- BaEuEr2Lu2S8 [P1]: ML-r²SCAN electronic permittivity 6.27
- monoclinic Ca$_2$ZnP$_2$ [P2$_1$/c, #14]: ML-r²SCAN mean electron effective mass 0.86 m_e
- a-Zr$_{0.58}$La$_{0.27}$Ta$_{0.15}$O$_{1.94}$: ML-r2SCAN with HSE06's shift (remark: a learned potential made the glass; this method failed a lab check) predicted Tauc gap 5.07 eV
- cubic Ca$_4$P$_6$ON$_{12}$ [I-43m, #217]: ML-r2SCAN and HSE06 electronic permittivity 3.66